We used a machine-learned model to estimate what the named method would give for every value below; these are not calculations or measurements. Some random noise has been added.

Q: What is the surrogate HSE06 neutral complex binding energy for a defect pair in zinc-blende BAs with Al at an interstitial site next to W occupying one B site? A: about 0.6 eV.
The entry for vanadium on the Ge sublattice directly beside substitutional N on the Si site in SiGe, ordered as zinc blende (the real alloy is random) records the surrogate HSE06 pair binding energy (neutral charge states, negative if unbound) as about 2.5 eV.
For the O_i defect adjacent to substitutional Ni on the Si site in SiGe, ordered as zinc blende (the real alloy is random), the binding energy (drop in energy from two distant neutral defects to one neutral pair) at the surrogate HSE06 level of theory is 0.48 eV.
Applied to the 1NN complex of one N atom in place of a host P atom with the Hf interstitial in zinc-blende InP, surrogate HSE06 gives the pair binding strength (energy by which the neutral pair lies below its separate neutral constituents) as 0.8 eV.
Based on surrogate r2SCAN, the dopant segregation energy (positive if the dopant prefers the semiconductor interior to every interface site) for an interface between amorphous La2O3 and Ge(001) containing Se occupying one Ge site (remark: an idealized interface; a learned potential made the glass) is estimated at about -1.5 eV.
For a system consisting of a single Ti atom replacing In paired with interstitial Au at nearest-neighbour distance in bixbyite In2O3, the surrogate HSE06 defect binding energy (pair and separate parts all uncharged, positive means bound) is 0.4 eV.
In surrogate HSE06, the pair binding strength (energy by which the neutral pair lies below its separate neutral constituents) associated with the Cu-on-Ge substitution and Re on a host lattice site on neighbouring sites in Ge is 0.6 eV.
